Predictions of a model fitted to DFT for known or invented materials (not simulated directly).

We ran ML-r2SCAN+U on delta-AlO(OH) (No. 31) and found that its Debye temperature of the mean phonon frequency is 1530 K.
When ZnP2F8 (No. 5) is calculated with ML-r2SCAN+rVV10 and r2SCAN, the strongest infrared line is 713 cm-1.
We ran ML-r²SCAN on Pr2Ti2O7 (P21) and found that its distance to the next valence band is 0.00 eV.
We ran ML-r2SCAN+rVV10 on C6H6N2O2S (P21/c) (at 300 K) and found that its frequency below which heat is carried (50%) is 46 cm-1.
We ran ML-r²SCAN on Ba16Sn7PoO32 (No. 10) and found that its cohesive energy is 5.2 eV/atom.
When intermetallic Ni8Pd (No. 139) is calculated with ML-r²SCAN, the lowest plasma frequency is 6.6 eV.
We ran ML-r²SCAN on tantalum iridium oxide (Ta3IrO) (No. 63) and found that its states at Fermi level with spin-orbit coupling is 0.59 per eV per atom.
When Zn7RuAu4 (P422) is calculated with ML-r²SCAN, the sunlight absorbed by an opaque piece is 34 %.